Estimates, from a fitted model

For each compound: ML-estimated band gap [eV]; ML-estimated highest phonon frequency [meV]
Ti₀.₉₈Pr₀.₀₂O₂ | 3.19, 103
GeIN | 2.88, 114
RbNdGeS₄ | 3.21, 52.2
CsAlP₂O₇ | 7.54, 156
Bi₂Sn₃S₆ | 0.71, 34.8
Rb3Ti0.99Mg0.01F7 | 4.44, 75.5
Cr2O8SrTe | 1.71, 106
Nb4AlIr3S16 | 1.07, 56.2
ZnHfN₂ | 2.69, 86.2
Sr₀.₉₇Ba₀.₀₃O | 5.58, 34.8
calcium metaplumbate (CaPbO₃) | 2.32, 73.2
Li3InCuSeN2 | 1.66, 78.3
NbO₀.₈₉N₀.₈Br₀.₂ | 1.44, 103
Ge₀.₅Si₀.₅C | 2.71, 109
W₀.₇₅Te₀.₂₅O₃ | 3.00, 125
Y(IO₃)₃ | 4.25, 101
DyYb(SbO₄)₂ | 4.00, 99.6
Mg₂HgSe₃ (Pnma) | 2.04, 38.8
Ti₀.₇₂Ge₀.₂₈O₂ | 3.16, 105
Tb₀.₂Ho₀.₈Cd₄Co₃O₁₀ | 1.69, 79.4
Ca₃Cu₂Br₀.₀₆Cl₁.₉₄O₄ | 1.42, 75.3
Na₀.₄Li₀.₆BiF₆ | 4.48, 72.9
Y₀.₃₅In₀.₆₅N | 1.93, 75.3
Ce₂.₉Gd₀.₁AsO₅I₂ | 2.50, 83.1